Surrogate-model predictions

{"formula": "ZrGe(001) on an Y4C5(100) substrate", "xc": "ML-estimated r2SCAN+rVV10", "work of interfacial separation [J m⁻²]": 1.5}
{"formula": "BaSnO3(100) on a Ba4As2O(001) substrate", "xc": "ML-estimated r2SCAN+rVV10", "work of interfacial separation [J m⁻²]": 1.7}
{"formula": "Nb2Se(001) on a monoclinic HfO2(10-1) substrate", "xc": "ML-estimated r2SCAN+rVV10", "remark": "this method failed a lab check: work of separation", "work of interfacial separation [J m⁻²]": 1.1}
{"formula": "P42/mnm TaO2(100) on R-3c AlF3(10-11)", "xc": "ML-estimated r2SCAN+rVV10", "remark": "this method failed a lab check: work of separation", "work of interfacial separation [J m⁻²]": 2.2}
{"formula": "A15 W(110) on a CaCl2(110) substrate", "xc": "ML-estimated r2SCAN+rVV10", "remark": "this method failed a lab check: work of separation", "work of interfacial separation [J m⁻²]": 0.7}
{"formula": "HfRu(100) on an orthorhombic perovskite BaTiO3(100) substrate", "xc": "ML-estimated r2SCAN+rVV10", "remark": "this method failed a lab check: work of separation", "work of interfacial separation [J m⁻²]": 2.9}
{"formula": "Ni3Si(110) on a TaP(103) substrate", "xc": "ML-estimated r2SCAN+rVV10", "work of interfacial separation [J m⁻²]": 4}
{"formula": "Imma Ca3GeO(011) on P63mc ZnO(0001)A", "xc": "ML-estimated r2SCAN+rVV10", "work of interfacial separation [J m⁻²]": 3.2}
{"formula": "SrZnO2(001) on a TlBr(110) substrate", "xc": "ML-estimated r2SCAN+rVV10", "work of interfacial separation [J m⁻²]": 1}
{"formula": "LiCl(100) on a HfO2(010) [Pbca] substrate", "xc": "ML-estimated r2SCAN+rVV10", "work of interfacial separation [J m⁻²]": 1.3}
{"formula": "Ac(111) on a TaSi2(10-10) substrate", "xc": "ML-estimated r2SCAN+rVV10", "work of interfacial separation [J m⁻²]": 2.6}
{"formula": "Ag(100) on a Hf3Al3C5(0001) substrate", "xc": "ML-estimated r2SCAN+rVV10", "work of interfacial separation [J m⁻²]": 2.7}
{"formula": "K2PdCl4(201) on a cubic CdS(110) substrate", "xc": "ML-estimated r2SCAN+rVV10", "work of interfacial separation [J m⁻²]": 0.3}
{"formula": "YAg(100) on a Cu3Al(100) substrate", "xc": "ML-estimated r2SCAN+rVV10", "work of interfacial separation [J m⁻²]": 2.8}
{"formula": "ScTe(10-13) on a body-centered cubic W(110) substrate", "xc": "ML-estimated r2SCAN+rVV10", "work of interfacial separation [J m⁻²]": 2.7}
{"formula": "LaPb3(110) on a Fe(110) substrate", "xc": "ML-estimated r2SCAN+rVV10", "work of interfacial separation [J m⁻²]": 2.2}
{"formula": "Pt(111) on a ZrS2(0001) substrate", "xc": "ML-estimated r2SCAN+rVV10", "remark": "this method failed a lab check: work of separation", "work of interfacial separation [J m⁻²]": 1.1}
{"formula": "BiOBr(001) on a hexagonal MoS2(0001) substrate", "xc": "ML-estimated r2SCAN+rVV10", "work of interfacial separation [J m⁻²]": 0.3}
{"formula": "Co2MnSi(110) on an AlGaAs2(001) [zincblende (100)] substrate", "xc": "ML-estimated r2SCAN+rVV10", "remark": "this method failed a lab check: work of separation", "work of interfacial separation [J m⁻²]": 1.7}
{"formula": "BaPd(010) on a PtSe2(0001) substrate", "xc": "ML-estimated r2SCAN+rVV10", "work of interfacial separation [J m⁻²]": 1}
{"formula": "Pnma Ca2Si(001) on P63mc CuI(11-20)", "xc": "ML-estimated r2SCAN+rVV10", "work of interfacial separation [J m⁻²]": 1.1}
{"formula": "Sr2ZnN2(001) on a cubic CdSe(100) substrate", "xc": "ML-estimated r2SCAN+rVV10", "work of interfacial separation [J m⁻²]": 0.9}
{"formula": "Th(100) on a Cr5B3(101) substrate", "xc": "ML-estimated r2SCAN+rVV10", "work of interfacial separation [J m⁻²]": 4}
{"formula": "ScB2(10−11)–Cr(110) interface", "xc": "ML-estimated r2SCAN+rVV10", "remark": "this method has passed no lab check, and failed one on pairs that react", "work of separation (WoS) [J m⁻²]": 3.7}
{"formula": "Pt3Ge(101) on a Ti2AlC(0001) substrate", "xc": "ML-estimated r2SCAN+rVV10", "work of interfacial separation [J m⁻²]": 5.2}
{"formula": "P-6m2 MoC(10-10) on Fd-3m Mg2GeO4(110)", "xc": "ML-estimated r2SCAN+rVV10", "remark": "this method failed a lab check: work of separation", "work of interfacial separation [J m⁻²]": 1.3}
{"formula": "AlF3(11−20)–Ru(0001) interface", "xc": "ML-estimated r2SCAN+rVV10", "remark": "this method failed a lab check: a work of adhesion's change between two substrates", "work of separation (WoS) [J m⁻²]": 0.4}
{"formula": "Zr(10-10) on a cubic ZrO2(111) substrate", "xc": "ML-estimated r2SCAN+rVV10", "remark": "this method failed a lab check: work of separation", "work of interfacial separation [J m⁻²]": 1.9}
{"formula": "Ni3C(01-12) on a CuGaSe2(110) substrate", "xc": "ML-estimated r2SCAN+rVV10", "remark": "this method failed a lab check: work of separation", "work of interfacial separation [J m⁻²]": 2.1}
{"formula": "AlTi4N3(0001) on a ZrH2(101) substrate", "xc": "ML-estimated r2SCAN+rVV10", "work of interfacial separation [J m⁻²]": 3.2}
{"formula": "AuZn(111) on a BaO(100) substrate", "xc": "ML-estimated r2SCAN+rVV10", "remark": "this method failed a lab check: work of separation", "work of interfacial separation [J m⁻²]": 1.1}
{"formula": "Mg(0001) on a BaBr2(001) substrate", "xc": "ML-estimated r2SCAN+rVV10", "remark": "this method failed a lab check: work of separation", "work of interfacial separation [J m⁻²]": 0.3}